# Predictions of a model fitted to DFT for materials that may not exist (not first-principles results)

the InP(110)/Pd$_{2}$Ge interface was studied in ML-r²SCAN with HSE06 band edges (remark: this method failed a lab check), where its electron barrier equals 0.4 eV. Within ML-DFT-r2SCAN, the (101) surface of TiWC (Cmcm) is found to have a surface energy of 2.7 J/m². Within ML-DFT-r2SCAN, Ba2In3V3O14 (P-1) is found to have an electron effective mass of 7 electron masses. GaGeSbTeS glass (atomic ratio Ga:Ge:Sb:Te:S = 4:37:8:28:23) was studied in an ML model of a learned potential, where its density equals 4.8 g/cm³. Within ML-r²SCAN+rVV10, Ga–Zr–O glass (36.2 at.% Ga, 3.1 at.% Zr and 60.6 at.% O) (remark: a learned potential made the glass) is found to have a formation energy of -2.1 eV/atom. MoCrLa$_{3}$O$_{6}$S$_{3}$ (C2, #5) was studied in ML-DFT-r2SCAN, where its bulk modulus equals 112 GPa. the 4H-SiC(0001)/PtGe interface was studied in ML-r²SCAN with HSE06 band edges (remark: this method failed a lab check), where its electron barrier equals 1.8 eV. Li$_{2}$TeP$_{3}$I$_{6}$Cl$_{15}$ (C2/c, #15) was studied in ML-r²SCAN and r²SCAN+rVV10, where its electronic permittivity equals 4.1.